All results below come from a machine-learned surrogate that estimates what the named method would give; none is a calculation or measurement. Some random noise has been added.

Applied to NiAl (110) on γ-LiAlO2-type LiAlO2 (100) with a sheet density of 6.2e14 aluminum atoms per cm² trapped beneath the film (remark: this method failed a lab check: a work of adhesion's change between two substrates), ML-estimated r²SCAN+rVV10 gives the relaxed work of separation (cost per unit area of detaching the film, with the impurity on the more favourable face) as 0.7 J/m^2.
For reference, the ML-estimated r²SCAN best-site segregation energy (interface minus semiconductor interior) for the Mn_i defect at the junction of RhGa (relaxed from COD 1540930) and Si (100) (remark: an idealized interface) is about -1.8 eV.
[ML-estimated HSE] The complex binding energy (energy released on pairing) for neutral pair from neutral constituents for a nearest-neighbor Ga_W–S_Se pair in 2H-tungsten(IV) selenide (P63/mmc) is 0.11 eV.
In the case of the iron–chlorine complex ($\mathrm{Fe_{Ge}}$–$\mathrm{Cl_{i}}$) in diamond-cubic germanium, the binding energy (positive if they attract) (between neutral defects) from ML-estimated HSE is 1.13 eV.
Using ML-estimated r²SCAN, we find that the bulk-to-interface transfer energy (dopant energy at the best interface site minus that in the semiconductor) for the CoSi2/Si (110) heterointerface hosting substitutional magnesium (remark: an idealized interface) is -1.9 eV.
ML-estimated HSE | the (Br_Si + Zn_Ge) complex in zinc-blende GeSi (an ordered alloy) | E_b for neutral pair from neutral constituents (positive = bound) | 2.06 eV
Going by ML-estimated HSE, the binding energy (positive = bound) for neutral pair from neutral constituents for the C–Ca complex (C_O–Ca_Hf) in m-HfO₂ should be 2.0 eV.
The table lists the ML-estimated HSE binding energy (positive if they attract) (between neutral defects) for a defect pair of a sulfur interstitial and an oxygen vacancy in anatase (titanium(IV) oxide) as about 5.1 eV.
The ML-estimated r²SCAN result for the work of separation of Pb (111) in contact with ruthenium diboride-type RuB2 (110) across an interface containing 1.10 ML of boron (remark: not checked against measurements) is about 0.8 J/m^2.
The ML-estimated r²SCAN+rVV10 relaxed work of separation (impurity left on the energetically preferred surface) for CrB-type TaB (111) coated with RuAl (110), with an amount of fluorine equivalent to 1/4 ML at the boundary (remark: this method has passed no lab check, and failed one on pairs that react) is 2.26 J/m^2.
